A fitted model's guesses for real and hypothetical materials

crystal & symmetry & case & method & remark & result \\
\hline
GeIrBe2 & Fm-3m & (110) surface & ML-RPBE & - & DFT (RPBE) adsorption energy for Cl* -1.11 eV \\
bilayer In$_2$Te$_5$ & - & - & ML-r2SCAN+rVV10 & this method failed a lab check & work of separation 0.283 J/m² \\
Rb3Y2PuSe6 & C2/m & - & ML-DFT-HSE06 & - & estimated bandgap 2.51 eV \\
Cu$_2$Ga$_2$Se$_3$O & R$\bar{3}$m, rhombohedral & $\mathrm{Ga_{Cu}}$ defect & ML-r2SCAN with HSE06 band edges & further charges may be stable & trap level E$_t$ − E$_v$ (−1/0) 0.84 eV \\
Be$_4$Zr$_3$AsH$_4$ & F$\bar{4}$3m, cubic & - & ML-DFT-r2SCAN & - & shear elastic modulus 66 GPa \\
RaSiN2 & P21/c & Fe on Ra's site & ML-DFT-HSE06 & further charges may be stable & trap level E$_t$ − E$_v$ (−1/0) 2.26 eV \\
Au(111)/Y$_2$Si$_2$O$_7$(111) stack & - & - & ML-r2SCAN+rVV10 with HSE06 band edges & - & Φ$_{Bn}$ 3.40 eV \\
interface of Al$_{0.4375}$In$_{0.5625}$As with In$_{0.625}$Ga$_{0.375}$As$_{0.8125}$P$_{0.1875}$ grown on InP(001) & - & - & ML-HSE06+SOC & this method failed a lab check & electron barrier from In$_{0.5625}$Al$_{0.4375}$As into In$_{0.625}$Ga$_{0.375}$As$_{0.8125}$P$_{0.1875}$ -0.42 eV \\
amorphous Si$_{0.82}$Li$_{0.18}$O$_{1.24}$N$_{0.33}$ & - & - & ML-r2SCAN with HSE06's shift & a learned potential made the glass; this method failed a lab check & estimated optical band gap E$_g$ from the Tauc plot 5.87 eV \\
Ge/AlP on InP(001) & - & - & ML-HSE06+SOC & this method failed a lab check & electron barrier from Ge into AlP -0.03 eV \\
NiMo$_2$H$_2$ & Immm, orthorhombic & - & ML-DFT-PBEsol & - & shear elastic modulus 123 GPa \\
Ga$_3$Ni$_2$Nd$_3$ & Cmcm, orthorhombic & - & ML-DFT-r2SCAN & - & intraband plasma frequency 2.75 eV \\
interface of PbSnO$_3$ with PbTiO$_3$ grown on PrScO$_3$(001) & - & - & an ML model of a dielectric-dependent hybrid+SOC & this method failed a lab check & hole barrier from PbSnO$_3$ into PbTiO$_3$ -0.53 eV \\
Zr$_6$Ge & Iba2, orthorhombic & - & ML-DFT-r2SCAN & - & estimated bandgap 0.00 eV \\
CaTlKF$_6$ & P312, trigonal & - & ML-DFT-r2SCAN & - & estimated bandgap 4.56 eV \\
Pb(N$_{3}$)Br & Pnma & N interstitial ($\mathrm{N_{i}}$) & ML-DFT-HSE06 & further charges may be stable & trap level E$_t$ − E$_v$ (−1/0) 1.56 eV \\
YBa$_2$NaF$_8$ (112) surface & I4/mmm, tetragonal & - & ML-DFT-r2SCAN & - & E$_{vac}$ − E$_{VBM}$ 8.02 eV \\
CsRbAu2 & R-3m & at 300 K & ML-DFT-r2SCAN & - & lattice thermal conductivity κ$_l$ in the absence of isotopic disorder 0.43 W/mK \\
AlZn$_3$ (001) surface & Pmmn, orthorhombic & - & ML-DFT-r2SCAN & - & workfunction 4.27 eV \\
Au$_4$CuSr$_2$As$_3$ & P$\bar{4}$m2, tetragonal & - & ML-DFT-r2SCAN & - & intraband plasma frequency 3.50 eV \\
BaZn$_2$SbSn & I4mm, tetragonal & - & ML-DFT-r2SCAN & - & bulk elastic modulus 46.5 GPa \\
Pd$_5$Sc$_3$ (112) surface & Cmcm, orthorhombic & - & ML-DFT-r2SCAN & - & workfunction 3.82 eV \\
YSbCl3 & P-3 & - & ML-r2SCAN+rVV10 & - & estimated bandgap 0.95 eV \\
Sc$_{32}$Si$_{12}$Sn$_3$GeSe$_{12}$S$_4$ & C2, monoclinic & - & ML-r2SCAN+rVV10 & - & estimated bandgap 0.00 eV \\
amorphous SiO2/HfO2 with an oxide layer of 75% Ce and 25% Ge & - & - & ML-DFT-r2SCAN & a learned potential made the glass; this method failed a lab check; the HfO2 is largely crystalline & threshold voltage shift ΔV$_{th}$ -0.467 V \\
BaSi$_6$/InGaAs$_2$(001) metal-semiconductor junction & - & - & ML-r2SCAN with HSE06 band edges & this method failed a lab check & Φ$_{Bn}$ -0.25 eV \\
CdAg$_2$GeTeSe$_3$ & Cm, monoclinic & $\mathrm{F_{Se}}$ defect, growth conditions most conducive to defect formation & ML-r2SCAN+rVV10 with HSE06 band edges & further charges may be stable & formation energy with the Fermi level at midgap 1.17 eV \\
La$_{14}$Ga$_2$O$_{25}$ (101) surface & P1, triclinic & - & ML-DFT-r2SCAN & - & surface formation energy 0.80 J/m² \\
PtNi$_{12}$Fe$_3$ (001) surface & P4/mmm, tetragonal & - & ML-DFT-r2SCAN & - & surface formation energy 2.41 J/m² \\
bcc tungsten & - & Si in dilute solid solution & ML-DFT-r2SCAN & - & dissolution energy from the elemental solute 0.53 eV \\
amorphous Al$_2$O$_3$-SiO$_2$-ZrO$_2$ (46 mol% Al$_2$O$_3$ and 5.8 mol% ZrO$_2$, balance SiO$_2$) & - & - & ML-r2SCAN with HSE06's shift & a learned potential made the glass; this method failed a lab check & estimated optical band gap E$_g$ from the Tauc plot 5.86 eV \\
Nb2Fe3Ir & P63/mmc & (11-23) surface & ML-DFT-r2SCAN & - & surface formation energy 2.70 J/m² \\